WGaGeSi(213) surface (#139) by ML-DFT (r2SCAN) -> electron work function 4.52 eV
Ca4ZnF10 (#166) by ML-r²SCAN+U and HSE06 -> high-frequency relative permittivity 2.19
bilayer CrCuP2Se6 by ML-r²SCAN+rVV10 (remark: this method failed a lab check) -> energy per unit area required to separate the layers 0.274 J/m2
La3LiGeS7 (#173), Li hopping between interstitial positions, ion charge: 1, path: the easiest by ML-HSE06 on a learned potential's paths -> activation energy for migration 0.43 eV